Surrogate-model predictions

Task: estimate the ML-predicted r2SCAN+rVV10 result for rhodium silicide (111) on indium(110).
Answer: work of separation 2.6 J/m²